Approximate values from a learned model:

When CrAs2 (chromium diarsenide) (P42/nmc) is calculated with ML-r²SCAN, the ΔH_f is -0.08 eV/atom.

When LaGa0.75Sc0.25O3/AgTaO3, (001) orientation, at the in-plane lattice constant of SrTiO3 is calculated with an ML model of a dielectric-dependent hybrid + spin-orbit coupling (remark: this method failed a lab check), the valence-band offset (first layer minus the second layer) is -0.72 eV.

We ran ML-r2SCAN and HSE06 on K2TlInO4 (R-3m) and found that its ion-clamped dielectric constant is 3.85.

We ran ML-r2SCAN+U+rVV10 on NaUO3 (Pnma) and found that its modulus of rigidity is 59 GPa.

We ran ML-r²SCAN on Bi3O4Cl (C2/c) and found that its effective mass (holes) is 3.5 m0.

When AgCu3Al4Se8 (P1) is calculated with ML-r²SCAN, the ε_∞ (r2SCAN) is 6.77.

When Ba0.5Ca0.5Zr0.75Sn0.25O3/SrSnO3, (001) orientation, at the in-plane lattice constant of SrTiO3 is calculated with an ML model of a dielectric-dependent hybrid + spin-orbit coupling (remark: this method failed a lab check), the conduction-band offset (second layer minus the first layer) is -1.67 eV.

When interstitial hydrogen in NiZn3O4 (Cm) (in the growth that favours it most) is calculated with ML-r2SCAN with HSE06 band edges (remark: further charges may be stable), the formation energy for E_F in the middle of the band gap is 0.59 eV.

When HfSiS (001) [P4/nmm] grown on CsICl2 (01-12) [R-3m] is calculated with ML-r2SCAN+rVV10 (remark: this method failed a lab check), the work of separation is 0.23 J m⁻².

We ran ML-RPBE on the (001) YNi4Ge3 surface (P4/mmm) and found that its CO adsorption energy (RPBE) is -0.96 eV.

We ran ML-r²SCAN on Mn2BiAu2S5 (P-4m2) and found that its ΔH_f is -0.48 eV/atom.

We ran ML-r²SCAN on Y3ZnAu3 (Imm2) and found that its predicted E_gap is 0.00 eV.

When the Sr_Nb + Nb_Sr antisite pair in Sr4NbRu (F-43m) (charge: 0) is calculated with ML-r²SCAN, the E_f (close antisite pair) is 1.27 eV.

We ran ML-r²SCAN on the (130) surface of InNaSnS3 (Cmcm) and found that its γ_surf is 0.26 J m⁻².

We ran ML-r2SCAN, quasi-harmonic to first order on indium β-alumina (InAl11O17) and found that its direction-averaged linear expansion coefficient α_L(300 K) computed with the r2SCAN functional is 5.3 ppm/°C.

We ran ML-r2SCAN+rVV10 with HSE06 band edges on monolayer InSe on RuO2(110) (remark: this method failed a lab check) and found that its Schottky barrier to the conduction band is 1.15 eV.

We ran ML-HSE on Al8Ga4P9N3 (P-1) and found that its predicted E_gap is 1.91 eV.

We ran ML-r²SCAN on the (104) surface of CaYPd5P2 (P4/mmm) and found that its γ_surf is 1.20 J m⁻².

We ran ML-HSE on CaZnSi2Ag4S8 (P1) and found that its predicted E_gap is 2.55 eV.

When ordered In0.875Ga0.125P (F-43m) is calculated with ML-r2SCAN+rVV10, the average lattice thermal conductivity κ_L at 300 K without isotope scattering (Boltzmann transport equation, r2SCAN) is 44 W/mK.

We ran ML-HSE on amorphous Si77Sr23 oxynitride with 35% N (remark: a learned potential made the glass) and found that its predicted bandgap energy with band tails included is 4.29 eV.

When Pt(111) on NbN(110) (rock salt structure) is calculated with ML-r2SCAN+rVV10 (remark: this method failed a lab check), the work of separation is 4.00 J m⁻².

When the (110) Pt3As2 surface (Cmcm) is calculated with an ML model of the study of adsorption in HSE06+D4 (starting from r2SCAN's structures), the energy of adsorption of CO from the D4-corrected HSE06 hybrid functional is -1.17 eV.

We ran ML-HSE on AuSbF2 (C2) and found that its predicted E_gap is 0.15 eV.